Estimates for ideal, clean interfaces

Within surrogate r2SCAN+rVV10, P63/mcm Zr5Si3(0001) on P6222 NbSi2(0001) is found to have a work of separation per unit area of 4.03 J/m².

the Cu (100)/CuGaS$_{2}$ (110) interface was studied in surrogate r2SCAN+rVV10 (remark: this method failed a lab check: work of separation), where its work of separation per unit area equals 1.46 J/m².

Within surrogate r2SCAN+rVV10, the Cu (100)/NaTmS$_{2}$ (10$\bar{1}$4) interface (remark: this method failed a lab check: work of separation) is found to have a work of separation per unit area of 1.29 J/m².

Within surrogate r2SCAN+rVV10, the Cu$_{3}$Al (021)/TiSe$_{2}$ (0001) interface is found to have a work of separation per unit area of 0.96 J/m².